Estimated by a model fitted to DFT

{"compound": "monoclinic Ga2 O3", "space_group": "C2/m, #12", "system": "molybdenum diffusing interstitially, β-phase, singly positive", "method": "ML-predicted r2SCAN", "migration barrier [eV]": 0.74}
{"compound": "cubic Co1 Si2", "space_group": "Fm-3m, #225", "system": "diffusion of the Ru_Si-V_Si complex, fluorite-type", "method": "surrogate r2SCAN", "migration barrier [eV]": 2.02}
{"compound": "tetragonal O2 Ti1", "space_group": "I41/amd, #141", "system": "diffusion of the I_O-V_O complex, anatase, triply positive", "method": "ML-predicted HSE06", "migration barrier [eV]": 2.28}
{"compound": "ZnS", "space_group": "F-43m", "system": "Sc migration by the vacancy mechanism, zinc-blende, on Zn's site, paired with a vacancy of Zn, charge -1", "method": "estimated r2SCAN", "migration barrier [eV]": 1.41}
{"compound": "tetragonal O2 Zr1", "space_group": "P42/nmc, #137", "system": "platinum diffusing interstitially, tetragonal, doubly positive", "method": "estimated HSE06", "migration barrier [eV]": 2.31}
{"compound": "ZnSe", "space_group": "F-43m", "system": "Sn migration by the interstitial mechanism, zinc-blende, charge 0", "method": "ML-predicted HSE06", "migration barrier [eV]": 0.72}
{"compound": "rhombohedral Al2 O3", "space_group": "R-3c, #167", "system": "diffusion of the As_Al-V_Al complex, corundum, singly negative", "method": "estimated r2SCAN", "migration barrier [eV]": 2.59}
{"compound": "cubic Te1 Zn1", "space_group": "F-43m, #216", "system": "diffusion of the As_Te-V_Te complex, zinc-blende, triply positive", "method": "ML-predicted r2SCAN", "migration barrier [eV]": 1.31}
{"compound": "cubic Cu2 O1", "space_group": "Pn-3m, #224", "system": "antimony diffusing interstitially, cuprite, net charge +5", "method": "ML-estimated r2SCAN", "migration barrier [eV]": 1.57}
{"compound": "tetragonal ordered In0.5Ga0.5As", "space_group": "P-4m2, #115", "system": "yttrium diffusing interstitially, ordered zinc-blende, singly positive", "method": "estimated r2SCAN", "migration barrier [eV]": 1.14}
{"compound": "Si3N4", "space_group": "P63/m", "system": "Zn migration by the interstitial mechanism, β-phase, charge +1", "method": "surrogate r2SCAN", "migration barrier [eV]": 0.13}
{"compound": "cubic C", "space_group": "Fd-3m, #227", "system": "vanadium diffusing interstitially, diamond-cubic, triply positive", "method": "estimated HSE06", "migration barrier [eV]": 2.28}
{"compound": "cubic In2 O3", "space_group": "Ia-3, #206", "system": "carbon diffusing interstitially, bixbyite, net charge +4", "method": "ML-estimated r2SCAN", "migration barrier [eV]": 1.69}
{"compound": "cubic Ge", "space_group": "Fd-3m, #227", "system": "diffusion of the Cu_Ge-V_Ge complex, diamond-cubic, singly negative", "method": "ML-estimated r2SCAN", "migration barrier [eV]": 0.98}
{"compound": "Si2N2O", "space_group": "Cmc21", "system": "Ti migration by the interstitial mechanism, orthorhombic, charge +1", "method": "ML-predicted r2SCAN", "migration barrier [eV]": 0.78}
{"compound": "tetragonal Ge1 O2", "space_group": "P42/mnm, #136", "system": "diffusion of the Sr_Ge-V_Ge complex, rutile, net charge -6", "method": "ML-estimated r2SCAN", "migration barrier [eV]": 2.62}